Machine-learning estimates for materials that may not exist:

ML-HSE06 gives Zr on Y's site in Y4O4Se3 (R-3) (remark: further charges may be stable) a transition level above valence band (+1/0) of 2.0 eV.
ML-HSE06 predicts that C18F12Dy2O14 (P-1, #2) (remark: 4f levels left out) has a predicted band gap of 4.2 eV.